Surrogate-model predictions for materials that may not exist

When Y4Ga4O11 (space group P1) is calculated with ML-r²SCAN, the binding energy E_pol of a hole polaron is 235 meV.
When the (1 1 0) facet of Pb2MoO6 (space group #15) (from the bulk band edges) is calculated with ML-r²SCAN+U, the E_vac − E_CBM is 4.03 eV.